Estimates, from a fitted model

# ML-estimated tensile modulus [GPa]; ML-estimated Debye temperature Θ_D [kelvins]; ML-estimated bulk modulus K [GPa]
K4Mo4O26Sn3Te3 | 52 271 36